Estimates, from a fitted model

Columns: ML-estimated elastic constant C12 [GPa]; ML-estimated Debye temperature θ_D [K]
thulium bromide TmBr3: 9.8 139
zirconium hafnium selenide Zr0.3Hf0.7Se2: 24.6 198
GdCeNi7: 99 312
Y2MgSb2F18: 20.0 311
intermetallic W8Ti: 192 365
intermetallic Zr2Ni0.9Fe0.1: 109 227
hafnium cobalt carbide HfCo2C2: 153 483
Cs2LiBiCl6: 11.9 170
Al0.8Co6.32W0.264Ti0.616: 144 427
LuCoSO6: 74 409
intermetallic Ti0.96Mn0.04: 82 389
intermetallic Nb0.3Cr2.7: 118 558
copper antimonide CuSb2: 47.4 238
LiTb3Y5GaO14: 89 457
cobalt gallium fluoride Co2GaF9: 9.6 388
TiMgNi: 68 378
praseodymium titanium oxide Pr2Ti2O7: 123 500
Mn0.98Mg0.0085Ni0.0015Ca0.01CO3: 95 530
intermetallic Mn0.91Sr0.75Fe0.02Sn: 15.1 226
intermetallic Pt2.55Y0.45Ni: 157 276
LuGaGe5Au6: 84 182